Surrogate-model predictions

Within ML-r2SCAN+rVV10, P4/mmm NbIr(101) on Im-3m Nb(100) is found to have an interfacial work of separation of 4.25 J m-2.
Within ML-r2SCAN+rVV10, R-3m B(01-12) on R-3 NiTiO3(10-11) is found to have an interfacial work of separation of 2.39 J m-2.
Within ML-r2SCAN+rVV10, Pm-3m LaMg(100) on Cmcm Sr3Sn2O7(100) (remark: this method failed a lab check: work of separation) is found to have an interfacial work of separation of 1.68 J m-2.
Pm-3m AuZn(110) on P-31c Ti3O(0001) was studied in ML-r2SCAN+rVV10, where its interfacial work of separation equals 3.84 J m-2.
a film of YMg (100) on SrTiO$_{3}$ (100) was studied in ML-r2SCAN+rVV10 (remark: this method failed a lab check: work of separation), where its interfacial work of separation equals 3.76 J m-2.
Within ML-r2SCAN+rVV10, a film of Ru (0001) on BaMoO$_{4}$ (101) (remark: this method failed a lab check: work of separation) is found to have an interfacial work of separation of 0.8 J m-2.
a film of ZrN (100) on ZnAl$_{2}$S$_{4}$ (100) was studied in ML-r2SCAN+rVV10 (remark: this method failed a lab check: work of separation), where its interfacial work of separation equals 1.32 J m-2.
Within ML-r2SCAN+rVV10, a film of Ag (111) on Sc$_{3}$InN (110) is found to have an interfacial work of separation of 1.89 J m-2.
a film of TiCoSb (110) on ZnTe (100) was studied in ML-r2SCAN+rVV10, where its interfacial work of separation equals 1.53 J m-2.
Within ML-r2SCAN+rVV10, a film of NdCd (100) on Pt$_{2}$Ge (10$\bar{1}$0) is found to have an interfacial work of separation of 4 J m-2.
Within ML-r2SCAN+rVV10, I-42d SiO2(001) on P4/nmm SmSF(001) is found to have an interfacial work of separation of 1.28 J m-2.
a film of Nb$_{3}$Au (110) on PtCoO$_{2}$ (0001) was studied in ML-r2SCAN+rVV10, where its interfacial work of separation equals 6.8 J m-2.
Within ML-r2SCAN+rVV10, Pnma YF3(010) on Fd-3m La2Zr2O7(110) is found to have an interfacial work of separation of 0.75 J m-2.
a film of RuSb$_{2}$ (110) on YF$_{3}$ (010) was studied in ML-r2SCAN+rVV10, where its interfacial work of separation equals 0.32 J m-2.
Within ML-r2SCAN+rVV10, Nb (110) bonded to Ti$_{5}$Si$_{3}$ (10$\bar{1}$0) (Mn5Si3 structure) (remark: this method has passed no lab check, and failed one on pairs that react) is found to have an interfacial work of separation of 4.13 J m-2.
Within ML-r2SCAN+rVV10, a film of CuAl (001) on Mg$_{2}$Sn (110) (remark: this method failed a lab check: work of separation) is found to have an interfacial work of separation of 1.76 J m-2.
Within ML-r2SCAN+rVV10, a film of V (110) on SrNbO$_{3}$ (010) is found to have an interfacial work of separation of 3.29 J m-2.
Within ML-r2SCAN+rVV10, a film of MgNb$_{2}$O$_{6}$ (100) on FeP$_{2}$ (010) is found to have an interfacial work of separation of 0.59 J m-2.
Pm-3m CoAl(110) on P21/m Y2S3(10-1) was studied in ML-r2SCAN+rVV10 (remark: this method failed a lab check: work of separation), where its interfacial work of separation equals 1.05 J m-2.
a film of Mo$_{2}$N (101) on cubic CsPbBr$_{3}$ (110) was studied in ML-r2SCAN+rVV10 (remark: this method failed a lab check: work of separation), where its interfacial work of separation equals 1.42 J m-2.
a film of SrTl (110) on TiO (201) was studied in ML-r2SCAN+rVV10, where its interfacial work of separation equals 1.57 J m-2.
Within ML-r2SCAN+rVV10, a film of ZrRh$_{3}$ (110) on SrTe (100) (remark: this method failed a lab check: work of separation) is found to have an interfacial work of separation of 1.64 J m-2.
a film of In (001) on ZnGeN$_{2}$ (010) was studied in ML-r2SCAN+rVV10 (remark: this method failed a lab check: work of separation), where its interfacial work of separation equals 1.49 J m-2.
Within ML-r2SCAN+rVV10, a film of GaAs (100) on K$_{2}$HgO$_{2}$ (001) is found to have an interfacial work of separation of 0.64 J m-2.